Learned estimates of DFT results for possibly hypothetical materials

a Ba1 Cd2 Fe1 H8(1 -1 0) slab (P1) (from the bulk band edges) was studied in ML-DFT (r2SCAN), where its ionization potential (IP) equals 4.2 eV.